formula  system  functional  remark  result
1L MoSSe (S side down)/TiN(100) interface  -  ML-r²SCAN+rVV10 with HSE06 band edges  this method failed a lab check  Schottky barrier Φ_n 0.14 eV
orthorhombic perovskite CoYO₃  vanadium-on-Co substitution  ML-HSE06 hybrid DFT  further charges may be stable  acceptor ionization energy (0/-) 2.77 eV